Compound	Method	Remark	Mass density ρ_m [g cm⁻³]
a-Ga0.35Se0.48S0.17	ML-r2SCAN+rVV10	a learned potential made the glass	4.32
a-Ge0.24As0.11S0.65	ML-r2SCAN+rVV10	a learned potential made the glass	2.76